Properties predicted by machine learning for materials that may not exist (not simulated directly)

[ML-r²SCAN+U shifted to the HSE06 gap] PrMn2V3P6O24 [P-1]: refractive index at 589 nm = 1.9
[ML-r²SCAN+U shifted to the HSE06 gap] MgNa2Si4O10 [P-1]: refractive index at 589 nm = 1.5
[ML-r²SCAN+rVV10 shifted to the HSE06 gap] AgZnK4Cl7 [Pbam]: refractive index at 589 nm = 1.7
[an ML model of an independent-particle absorption spectrum (r²SCAN+rVV10, shifted to HSE06's gap)] GaInSeS2 [P6_1]: refractive index at 589 nm = 2.6